Surrogate-model predictions

* AlN (aluminum nitride), Sn_Al-Fe_Al complex: ML-predicted hybrid DFT (HSE06) binding energy of the complex (energy released on pairing) for E_F = E_v + E_g/2 0.05 eV
* α-quartz GeO2 (space group P3121), interstitial F next to interstitial Ni: ML-estimated hybrid DFT (HSE06) binding energy of the complex (energy released on pairing) for neutral pair from neutral constituents 2.23 eV
* baddeleyite (zirconia), H_i-Te_O complex: ML-predicted hybrid DFT (HSE06) binding energy of the complex (energy released on pairing) for Te_O[+6] + H_i[+1] -> (Te_O–H_i)[+7] -0.6 eV
* α-quartz silica, Na_i-Y_Si complex: ML-hybrid DFT (HSE06) binding energy of the complex (energy released on pairing) for E_F = E_v + E_g/2 1.41 eV
* HfSiO4 (space group I41/amd), Ga on Si's site next to N on O's site: ML-hybrid DFT (HSE06) binding energy of the complex (energy released on pairing) for Ga_Si[-1] + N_O[+5] -> (Ga_Si–N_O)[+4] 3.38 eV
* 4H-silicon carbide, migration of the molybdenum interstitial, q=+4: ML-estimated DFT (r2SCAN) migration barrier 2.63 eV
* rutile titanium dioxide (space group P42/mnm, No. 136), Nb_Ti-Mg_Ti complex: ML-hybrid DFT (HSE06) (remark: shallow levels aren't counted) double acceptor level (-1/-2) above E_v 3.23 eV
* GaAs (gallium arsenide), Sc_Ga-B_Ga complex: ML-hybrid DFT (HSE06) binding energy of the complex (energy released on pairing) for neutral pair from neutral constituents 0.06 eV
* o-hafnium oxide (space group Pca21, No. 29), Si_Hf-Ba_Hf complex: ML-hybrid DFT (HSE06) binding energy of the complex (energy released on pairing) for n-type limit, E_F = E_c -0.96 eV
* cubic Sc2O3 (space group Ia-3), interstitial Cr next to interstitial Li: estimated hybrid DFT (HSE06) binding energy of the complex (energy released on pairing) for Cr_i[0] + Li_i[+1] -> (Cr_i–Li_i)[+1] 0.3 eV
* GaN (gallium nitride), migration of the sulfur interstitial, q=-2: estimated hybrid DFT (HSE06) migration barrier 1.34 eV
* β-gallium oxide, V_O-Ca_Ga complex: surrogate hybrid DFT (HSE06) binding energy of the complex (energy released on pairing) for Fermi level at the host's own trapped hole's level 0.6 eV
* α-Al2O3 (space group R-3c), C on O's site next to interstitial O: ML-predicted hybrid DFT (HSE06) binding energy of the complex (energy released on pairing) for neutral pair from neutral constituents 3.3 eV
* ZnO (zinc oxide), La_Zn-C_O complex: ML-hybrid DFT (HSE06) (remark: shallow levels aren't counted) triple donor level (+3/+2) above E_v 0.34 eV
* hexagonal lanthanum oxide (space group P-3m1, No. 164), H_i-Zn_La complex: surrogate hybrid DFT (HSE06) (remark: shallow levels aren't counted) donor level (+1/0) above E_v 0.75 eV
* GaP (gallium phosphide), migration of the arsenic interstitial, q=-1: ML-estimated hybrid DFT (HSE06) migration barrier 0.87 eV
* cubic ceria, V_O-N_O complex: ML-hybrid DFT (HSE06) binding energy of the complex (energy released on pairing) for N_O[+5] + V_O[+2] -> (N_O–V_O)[+7] -0.67 eV
* hexagonal boron nitride, S_N-N_B complex: ML-estimated hybrid DFT (HSE06) binding energy of the complex (energy released on pairing) for neutral pair from neutral constituents 3.18 eV
* C (space group Fd-3m), Ti on C's site next to interstitial H: ML-hybrid DFT (HSE06) (remark: shallow levels aren't counted) donor level (+1/0) above E_v 2.46 eV
* tetragonal SrTiO3 (space group I4/mcm), Si on Ti's site next to a vacancy of Ti: surrogate hybrid DFT (HSE06) binding energy of the complex (energy released on pairing) for neutral pair from neutral constituents 0.22 eV
* β-Si3N4 (space group P63/m), As on N's site next to In on Si's site: ML-predicted hybrid DFT (HSE06) binding energy of the complex (energy released on pairing) for As_N[+1] + In_Si[-1] -> (As_N–In_Si)[0] 0.96 eV
* Ge (germanium), Pt_Ge-B_Ge complex: surrogate hybrid DFT (HSE06) (remark: shallow levels aren't counted) acceptor level (0/-1) above E_v 0.29 eV
* orthorhombic disilicon dinitride oxide, migration of the cobalt interstitial, q=+3: ML-estimated DFT (r2SCAN) migration barrier 0.73 eV
* wurtzite beryllium oxide (space group P63mc, No. 186), Ti_Be-La_Be complex: surrogate hybrid DFT (HSE06) binding energy of the complex (energy released on pairing) for La_Be[0] + Ti_Be[0] -> (La_Be–Ti_Be)[0] 1.38 eV